Machine-learning estimates, not calculations

{"compound": "baddeleyite-type HfO2", "system": "1NN complex of an interstitial N atom with the Ba_Hf substitutional defect", "method": "surrogate HSE06", "remark": "shallow levels aren't counted", "+3/+1 level, VBM-referenced [eV]": 0.85}